Within ML-r2SCAN with HSE06 band edges, a Ga_As center in MgSiAsP (No. 9) (remark: further charges may be stable) is found to have a transition level above valence band (0/-1) of 1.16 eV.
glassy Sn0.42Sc0.4Nb0.18O1.89 was studied in ML-r2SCAN+rVV10 (remark: a learned potential made the glass), where its density equals 5.27 g/cm³.
A (001)-oriented surface of Ti4Co3Pt2 (No. 139) was studied in an ML model of the study of adsorption in HSE06 (starting from r2SCAN+rVV10's structures), where its adsorption energy of CO by HSE06 equals -1.43 eV.
Sc3Ti16V2B12N15 (No. 87) was studied in ML-r²SCAN, where its bulk modulus equals 269 GPa.
Within ML-r2SCAN+rVV10, C14H12O4 (P-1) is found to have a mean lattice thermal conductivity with one isotope of each element at 300 K by the Boltzmann equation in r2SCAN of 1.99 W/(m K).
Within ML-r2SCAN+rVV10 with HSE06 band edges, Ba2BiSbO6(10-11) (R-3) covered by ErAs(100) (Fm-3m) (remark: this method failed a lab check; 4f levels left out) is found to have an electron barrier of 0.89 eV.
YCu6Al6 (P-3m1) was studied in ML-r²SCAN, where its plasma frequency equals 4.68 eV.
La3YScAu3S9 (No. 8) was studied in ML-r2SCAN+rVV10, where its hole mass equals 0.83 m_e.
Within ML-r²SCAN, ordered Zn0.5Cd0.5S (No. 33) is found to have a shear modulus of 24.5 GPa.
Cd in Al at 450 K was studied in ML-r²SCAN, where its free energy of segregation to grain boundaries equals -0.39 eV.
Within ML-r²SCAN, a-SiO2 with a largely disordered AuTl overlayer (remark: a learned potential made the glass) is found to have a unrelaxed work of separation of 0.15 J/m².
Within ML-r2SCAN+rVV10 with HSE06 band edges, the single-layer Bi2Te3/Tl(10-10) interface (remark: this method failed a lab check) is found to have an electron barrier of -0.81 eV.
the junction between In0.3125Ga0.6875As0.3125Sb0.6875 and In0.375Al0.625As0.8125Sb0.1875 on a (001) Zn0.875Mg0.125Te substrate was studied in ML-HSE06 + spin-orbit coupling (remark: this method failed a lab check), where its hole barrier from the first layer into the second equals 0.49 eV.
Within ML-HSE06 + spin-orbit coupling, the junction between In0.3125Al0.6875As and InAs0.25P0.75 on a (001) InP substrate (remark: this method failed a lab check) is found to have a hole barrier from the first layer into the second of -0.01 eV.
Within ML-r2SCAN with hybrid band edges, a-Al0.8Zn0.2O1.4/single-layer WS2 (remark: a learned potential made the glass; this method failed a lab check) is found to have an electron barrier of 1.48 eV.
Within ML-r2SCAN+U, Li3MnAl3O7 (No. 160) is found to have a predicted band gap of 3.02 eV.
Within an ML model of a dielectric-dependent hybrid + spin-orbit coupling, the junction between β-Al0.5Ga1.5O3 and β-Al1.5In0.5O3 on a (001) β-Al0.75Ga1.25O3 substrate (remark: this method failed a lab check) is found to have an electron barrier from the first layer into the second of 0.35 eV.
platinum containing dissolved rhenium at 450 kelvin was studied in ML-r²SCAN, where its free energy of segregation to grain boundaries equals -0.02 eV.
A (001)-oriented surface of V4CN3 (No. 139) was studied in ML-r²SCAN, where its adsorption energy of CO by r2SCAN equals -0.82 eV.
the junction between La0.5Bi0.5ScO3 and Ba0.5Pb0.5TiO3 on a (001) KTaO3 substrate was studied in an ML model of a dielectric-dependent hybrid + spin-orbit coupling (remark: this method failed a lab check), where its electron barrier from the first layer into the second equals -1.35 eV.
Within ML-r2SCAN+rVV10, monolayer SnSe2 on Pb(111) is found to have a unrelaxed work of separation of 0.63 J/m².
Nd3InO6 (No. 2) was studied in ML-r²SCAN (remark: without LO-TO splitting), where its highest zone-center phonon frequency equals 594 cm⁻¹.
the single-layer ZrS3/Pd(100) interface was studied in ML-r2SCAN+rVV10 with HSE06 band edges (remark: this method failed a lab check), where its electron barrier equals 0.46 eV.
Within ML-r²SCAN, W2SiO6 (No. 12) is found to have a formation energy of -2.28 eV per atom.